Surrogate-model predictions

crystal & symmetry & system & method & remark & result \\
\hline
c-In$_2$O$_3$ & - & defect pair of a germanium dopant on an indium site and a selenium dopant on an oxygen site (GeIn–SeO) & surrogate hybrid DFT (HSE06) & shallow levels aren't counted & ε(+1/+3) − E$_v$ 1.03 eV \\
C & Fd-3m & Sn on C's site next to interstitial Cl & ML-predicted hybrid DFT (HSE06) & shallow levels aren't counted & ε(0/+1) − E$_v$ 2.88 eV \\
2H-MoS$_2$ & - & defect pair of a tantalum dopant on a molybdenum site and a fluorine interstitial defect (Ta$_{Mo}$–F$_{i}$) & ML-estimated hybrid DFT (HSE06) & shallow levels aren't counted & ε(−2/−1) − E$_v$ 0.36 eV \\
tetragonal SrTiO3 & I4/mcm & Cu on Ti's site next to W on Sr's site & surrogate hybrid DFT (HSE06) & shallow levels aren't counted & ε(+1/+2) − E$_v$ 1.69 eV \\
zinc-blende CSi & - & defect pair of a niobium dopant on a silicon site and a potassium interstitial defect (Nb$_{Si}$–K$_{i}$) & surrogate hybrid DFT (HSE06) & shallow levels aren't counted & ε(0/+1) − E$_v$ 2.19 eV \\
monoclinic HfO$_2$ & - & defect pair of a barium dopant on a hafnium site and a beryllium dopant on a hafnium site (BaHf–BeHf) & estimated hybrid DFT (HSE06) & shallow levels aren't counted & ε(−4/−3) − E$_v$ 2.68 eV \\
α-Al2O3 & R-3c & Mn on Al's site next to interstitial K & ML-hybrid DFT (HSE06) & shallow levels aren't counted & ε(0/+1) − E$_v$ 3.06 eV \\
rutile (O$_2$Ti) & - & defect pair of a carbon interstitial defect and a nitrogen interstitial defect (C$_{i}$–N$_{i}$) & ML-hybrid DFT (HSE06) & shallow levels aren't counted & ε(−1/0) − E$_v$ 2.64 eV \\
fluorite CaF$_2$ & - & defect pair of a magnesium dopant on a calcium site and a zinc dopant on a calcium site (MgCa–ZnCa) & ML-estimated hybrid DFT (HSE06) & shallow levels aren't counted & ε(+1/+2) − E$_v$ 0.7 eV \\
HfO$_4$Zr & Pc & defect pair of a manganese dopant on a hafnium site and an oxygen monovacancy (MnHf–VO), an ordered alloy & estimated hybrid DFT (HSE06) & shallow levels aren't counted & ε(−4/−3) − E$_v$ 5.42 eV \\
alpha-quartz O$_2$Si & - & defect pair of an arsenic dopant on a silicon site and a sodium interstitial defect (As$_{Si}$–Na$_{i}$) & surrogate hybrid DFT (HSE06) & shallow levels aren't counted & ε(0/+1) − E$_v$ 3 eV \\
A-La$_2$O$_3$ & - & defect pair of an yttrium dopant on a lanthanum site and an iron interstitial defect (Y$_{La}$–Fe$_{i}$) & surrogate hybrid DFT (HSE06) & shallow levels aren't counted & ε(−2/−1) − E$_v$ 5.13 eV \\